Surrogate-model predictions

## Mo₂N(101) on top of cubic CdSe(100)
ML-r2SCAN+rVV10 results
remark: this method failed a lab check: work of separation
W_sep: 2.1 J/m2

## Fm-3m Au(111) on Fd-3m YNi2(111)
ML-r2SCAN+rVV10 results
W_sep: 3.18 J/m2

## PrMg(110) on top of SrNb₂O₆(010)
ML-r2SCAN+rVV10 results
remark: this method failed a lab check: work of separation
W_sep: 1.67 J/m2

## AgMg(110) deposited on rhombohedral perovskite-type LaAlO₃(101̄4)
ML-r2SCAN+rVV10 results
remark: this method failed a lab check: a work of adhesion's change between two substrates
W_sep: 1.34 J/m2